Approximate values from a learned model for possibly hypothetical materials (not calculations).

Fe on Cu's site in AgCuSi2S4 in I-42m was studied in ML-HSE06 (remark: further charges may be stable), where its transition level above valence band (+1/0) equals 1.40 eV.